Estimates for ideal, clean interfaces

film of Ta(110) on VB(101) / estimated r2SCAN+rVV10 (remark: this method has passed no lab check, and failed one on pairs that react) / interfacial work of separation 5.1 J/m^2
NbSi2(10-10)/Pt2Ge(10-10) junction / estimated r2SCAN+rVV10 / interfacial work of separation 3.9 J/m^2
film of Cu3Au(111) on NaF(110) / estimated r2SCAN+rVV10 (remark: this method failed a lab check: a work of adhesion's change between two substrates) / interfacial work of separation 0.6 J/m^2
MgSiAs2(101)/monoclinic Ga2O3(100) junction / estimated r2SCAN+rVV10 / interfacial work of separation 0.7 J/m^2
Cu15Si4(100)/HfRu(100) junction / estimated r2SCAN+rVV10 / interfacial work of separation 4 J/m^2
W5Si3(100)/LaPb3(100) junction / estimated r2SCAN+rVV10 / interfacial work of separation 2.1 J/m^2
body-centered cubic W(110)/KTbS2(0001) junction / estimated r2SCAN+rVV10 (remark: this method failed a lab check: work of separation) / interfacial work of separation 0.4 J/m^2
Mo3B2(201)/TiH2(112) junction / estimated r2SCAN+rVV10 / interfacial work of separation 3.1 J/m^2